Surrogate-model predictions

{"compound": "Ta (100) with a Zr (10-10) overlayer", "method": "ML-predicted r²SCAN+rVV10", "work per unit area to separate the interface into two free surfaces [J m-2]": 4.21}
{"compound": "La3TaO7 (100) with a NiSb (10-10) overlayer", "method": "ML-predicted r²SCAN+rVV10", "remark": "this method failed a lab check: work of separation", "work per unit area to separate the interface into two free surfaces [J m-2]": 0.65}
{"compound": "RuAl (100) with a Na (100) overlayer", "method": "ML-predicted r²SCAN+rVV10", "work per unit area to separate the interface into two free surfaces [J m-2]": 1.8}
{"compound": "Pm-3m HfRu(111) on Fm-3m Pt(111)", "method": "ML-predicted r²SCAN+rVV10", "work per unit area to separate the interface into two free surfaces [J m-2]": 4.64}
{"compound": "Cmcm NiB(111) on R-3m RbLuSe2(10-14)", "method": "ML-predicted r²SCAN+rVV10", "remark": "this method failed a lab check: work of separation", "work per unit area to separate the interface into two free surfaces [J m-2]": 0.68}
{"compound": "Cmcm CaTi2O4(021) on I4/mmm WSi2(001)", "method": "ML-predicted r²SCAN+rVV10", "work per unit area to separate the interface into two free surfaces [J m-2]": 3.07}
{"compound": "Bi2Te3 (0001) with a Hf2Te (100) overlayer", "method": "ML-predicted r²SCAN+rVV10", "remark": "this method failed a lab check: work of separation", "work per unit area to separate the interface into two free surfaces [J m-2]": 0.97}
{"compound": "LaInO3 (001) with a PbF2 (110) overlayer", "method": "ML-predicted r²SCAN+rVV10", "work per unit area to separate the interface into two free surfaces [J m-2]": 1.09}
{"compound": "Rh (001)/B-ended TaB2 (0001) stack", "method": "ML-predicted r²SCAN+rVV10", "remark": "this method has passed no lab check, and failed one on pairs that react", "reversible work per unit area to separate the interface into two free surfaces [J m-2]": 4.89}
{"compound": "Pmmn Cu3Sn(001) on R-3m PtCoO2(01-12)", "method": "ML-predicted r²SCAN+rVV10", "work per unit area to separate the interface into two free surfaces [J m-2]": 1.59}
{"compound": "ε-GaSe (0001) with an YB6 (111) overlayer", "method": "ML-predicted r²SCAN+rVV10", "remark": "this method failed a lab check: work of separation", "work per unit area to separate the interface into two free surfaces [J m-2]": 0.3}
{"compound": "In4Te3 (010) with a CoGa3 (001) overlayer", "method": "ML-predicted r²SCAN+rVV10", "remark": "this method failed a lab check: work of separation", "work per unit area to separate the interface into two free surfaces [J m-2]": 1.04}
{"compound": "tetragonal BaTiO3 (110) with a PbS (100) overlayer", "method": "ML-predicted r²SCAN+rVV10", "work per unit area to separate the interface into two free surfaces [J m-2]": 0.64}
{"compound": "Ti2N (111) with a TaB (111) overlayer", "method": "ML-predicted r²SCAN+rVV10", "work per unit area to separate the interface into two free surfaces [J m-2]": 4.52}
{"compound": "P-3m1 TiSe2(0001) on P-62m Pd2Ge(10-10)", "method": "ML-predicted r²SCAN+rVV10", "work per unit area to separate the interface into two free surfaces [J m-2]": 1.04}
{"compound": "RuAl (111) with a SrMg (110) overlayer", "method": "ML-predicted r²SCAN+rVV10", "work per unit area to separate the interface into two free surfaces [J m-2]": 2.9}
{"compound": "R-3c LaCuO3(11-20) on P4/mmm FePt(101)", "method": "ML-predicted r²SCAN+rVV10", "work per unit area to separate the interface into two free surfaces [J m-2]": 2.46}
{"compound": "TiAl3 (112) with a Dy (0001) overlayer", "method": "ML-predicted r²SCAN+rVV10", "work per unit area to separate the interface into two free surfaces [J m-2]": 2.6}
{"compound": "WC (10-10) with a NdHg (110) overlayer", "method": "ML-predicted r²SCAN+rVV10", "work per unit area to separate the interface into two free surfaces [J m-2]": 2.82}
{"compound": "BaO2 (001) with a Na3AgO2 (001) overlayer", "method": "ML-predicted r²SCAN+rVV10", "work per unit area to separate the interface into two free surfaces [J m-2]": 0.62}
{"compound": "Sr2SnS4 (100) with a HfB12 (110) overlayer", "method": "ML-predicted r²SCAN+rVV10", "remark": "this method failed a lab check: work of separation", "work per unit area to separate the interface into two free surfaces [J m-2]": 1.29}
{"compound": "CaZn2As2 (0001) with a Ta2C (0001) overlayer", "method": "ML-predicted r²SCAN+rVV10", "remark": "this method failed a lab check: work of separation", "work per unit area to separate the interface into two free surfaces [J m-2]": 2.6}
{"compound": "Cs2TeBr6 (111) with a Bi (0001) overlayer", "method": "ML-predicted r²SCAN+rVV10", "remark": "this method failed a lab check: work of separation", "work per unit area to separate the interface into two free surfaces [J m-2]": 0.26}
{"compound": "CdZnTe2 (100) [zincblende (110)] with a LiGa (110) overlayer", "method": "ML-predicted r²SCAN+rVV10", "remark": "this method failed a lab check: work of separation", "work per unit area to separate the interface into two free surfaces [J m-2]": 1.06}